ML-r²SCAN gives MgHf2Mn (space group P4/mmm) a predicted band gap of 0.00 eV.